Machine-learning estimates, not calculations

estimated r2SCAN+rVV10 run on tetragonal YB₄ (001) on hexagonal VP (101̄0) finished: work of separation = 2.4 J/m²
estimated r2SCAN+rVV10 run on R-3 Pd20Te7(11-20) on R-3 ZnPtF6(01-12) (remark: this method failed a lab check: work of separation) finished: work of separation = 0.77 J/m²
estimated r2SCAN+rVV10 run on tetragonal Pr₂O₂Te (103) on tetragonal CdAs₂ (100) finished: work of separation = 0.7 J/m²
estimated r2SCAN+rVV10 run on Nb₂C (0001)–AgMg (110) interface (remark: this method has passed no lab check, and failed one on pairs that react) finished: work of separation = 3.21 J/m²
estimated r2SCAN+rVV10 run on tetragonal Sn (101) on cubic LaNi₂ (111) finished: work of separation = 2.48 J/m²
estimated r2SCAN+rVV10 run on CsCl-type TiRe (110) on cubic Nb₃Sn (100) finished: work of separation = 4.47 J/m²
estimated r2SCAN+rVV10 run on fcc Cu (111) on rhombohedral CaGa₂As₂ (101̄4) (remark: this method failed a lab check: work of separation) finished: work of separation = 1.55 J/m²
estimated r2SCAN+rVV10 run on monoclinic MgWO₄ (010) on orthorhombic AlGaN₂ (010) [wurtzite (10-10)] finished: work of separation = 1.62 J/m²
estimated r2SCAN+rVV10 run on MgCu2-type ScNi₂ (111) on face-centered cubic Pt (110) finished: work of separation = 5.55 J/m²
estimated r2SCAN+rVV10 run on full-Heusler Co₂FeSi (110) on face-centered cubic Al (110) finished: work of separation = 3.44 J/m²
estimated r2SCAN+rVV10 run on rutile-type RuO₂ (100) on tetragonal LuVO₄ (100) (remark: this method failed a lab check: work of separation) finished: work of separation = 0.68 J/m²
estimated r2SCAN+rVV10 run on tetragonal Ni₃P (110) on cubic SrTl (100) finished: work of separation = 2.14 J/m²
estimated r2SCAN+rVV10 run on antifluorite Ir₂P (100) on 3C-Ag (100) finished: work of separation = 3.07 J/m²
estimated r2SCAN+rVV10 run on Pm-3m LuPd(100) on Pm-3m ThRh3(100) finished: work of separation = 4.91 J/m²
estimated r2SCAN+rVV10 run on tetragonal CoPt (001) on B2 HoHg (100) finished: work of separation = 4.26 J/m²
estimated r2SCAN+rVV10 run on tetragonal TiGa₃ (112) on tetragonal Fe₂B (101) finished: work of separation = 3.34 J/m²